Approximate values from a learned model for known or invented materials (not first-principles results)

We ran ML-r2SCAN and r2SCAN+rVV10 on Mg4CuSn3Sb3P4 (No. 15) and found that its static dielectric constant is 17. We ran ML-r2SCAN on KSbP2Se6 (No. 4) and found that its static dielectric constant is 14. When Nd3Al4BiO12 (No. 5) is calculated with ML-r2SCAN+U+rVV10, with HSE06's ε∞, the static dielectric constant is 31. We ran ML-r2SCAN on Cu4OSe (No. 36) and found that its static dielectric constant is 13. We ran ML-r2SCAN on BaCd(PO4)F (No. 9) and found that its static dielectric constant is 11. We ran ML-r2SCAN on Pr2BiO4(CS2) (P-1) and found that its static dielectric constant is 21. When CsUF6 (R-3) is calculated with ML-r2SCAN+U and HSE06, the static dielectric constant is 6.2. We ran ML-PBEsol+U on AgBiCr2O6(O2) (No. 1) and found that its static dielectric constant is 24. When sodium metaborate (No. 9) is calculated with ML-r2SCAN, the static dielectric constant is 5.6. We ran ML-r2SCAN on La2W3O12 (P-421m) and found that its static dielectric constant is 7. We ran ML-r2SCAN+rVV10 and HSE06 on ZrSnBi4O10 (No. 81) and found that its static dielectric constant is 41. We ran ML-r2SCAN on lanthanum orthoarsenate (No. 15) and found that its static dielectric constant is 14. We ran ML-r2SCAN and r2SCAN+rVV10 on Sr4Br3Cl3O (No. 13) and found that its static dielectric constant is 7. When CdSc2S4 (No. 74) is calculated with ML-r2SCANh, the static dielectric constant is 15. We ran ML-r2SCAN+rVV10 and HSE06 on Mo2Re3O2N8H5 (No. 8) and found that its static dielectric constant is 14. We ran ML-r2SCAN and r2SCAN+rVV10 on Ba2ThS6 (No. 137) and found that its static dielectric constant is 12. We ran ML-r2SCAN+U and HSE06 on Ni5OF8 (No. 5) and found that its static dielectric constant is 5.6. We ran ML-r2SCANh on lanthanum heptatantalate (No. 188) and found that its static dielectric constant is 38. When BaMnP2O7 (No. 2) is calculated with ML-r2SCAN+U and HSE06, the static dielectric constant is 9. When Sm2GeO5 (No. 62) is calculated with ML-r2SCANh, the static dielectric constant is 13. We ran ML-r2SCAN and r2SCAN+rVV10 on TlCr2V3S8 (No. 20) and found that its static dielectric constant is 19. When LaAgSc4S8 (No. 15) is calculated with ML-r2SCAN, the static dielectric constant is 20. When BaInFeS4 (No. 125) is calculated with ML-r2SCAN and r2SCAN+rVV10, the static dielectric constant is 10. We ran ML-r2SCAN on CsRaF3 (No. 221) and found that its static dielectric constant is 12. When Cu2B2TeS3 (No. 4) is calculated with ML-HSE06, the static dielectric constant is 9. When Sr2TmNbO6 (No. 14) is calculated with ML-r2SCAN, the static dielectric constant is 31. We ran ML-r2SCAN on Na3LiWO5 (No. 2) and found that its static dielectric constant is 11. When ScNbSi2O8 (P4/nmm) is calculated with ML-r2SCAN, the static dielectric constant is 15. When Na4MoO5 (P-1) is calculated with ML-r2SCAN, the static dielectric constant is 11. When CaMg2Al6O12 (No. 174) is calculated with ML-HSE06, the static dielectric constant is 15. We ran ML-HSE06 on TaSb2O6 (P21/c) and found that its static dielectric constant is 31. We ran ML-r2SCAN+U and HSE06 on VIn3Mo2O11 (No. 146) and found that its static dielectric constant is 23.